Machine-learning estimates, not calculations

{"formula": "I4/mcm TiSb2(110) on Fm-3m Pd(111)", "xc": "estimated r2SCAN+rVV10", "work of separation per unit area [J/m^2]": 3.4}
{"formula": "Pm-3m Cu3Au(100) on P63/mmc Re(0001)", "xc": "estimated r2SCAN+rVV10", "work of separation per unit area [J/m^2]": 4.1}
{"formula": "Fd-3m NdPt2(110) on Fm-3m Rh(110)", "xc": "estimated r2SCAN+rVV10", "work of separation per unit area [J/m^2]": 4.2}
{"formula": "P-6m2 ZrTe(11-20) on Pnma NiSi(011)", "xc": "estimated r2SCAN+rVV10", "work of separation per unit area [J/m^2]": 1.9}
{"formula": "Mo(110) on Si2N2O(010) (sinoite structure)", "xc": "estimated r2SCAN+rVV10", "remark": "this method failed its lab check", "interface separation energy [J/m^2]": 2.7}
{"formula": "Cu3Au(111) on MoN(0001) (δ-MoN type)", "xc": "estimated r2SCAN+rVV10", "remark": "this method has passed no lab check, and failed one on pairs that react", "interface separation energy [J/m^2]": 2.3}
{"formula": "orthorhombic TlI(111) deposited on tetragonal ZnCN2(110)", "xc": "estimated r2SCAN+rVV10", "work of separation per unit area [J/m^2]": 0.3}
{"formula": "Cmcm HfSi2(001) on P63mc AlN(11-20)", "xc": "estimated r2SCAN+rVV10", "remark": "this method failed a lab check: work of separation", "work of separation per unit area [J/m^2]": 2}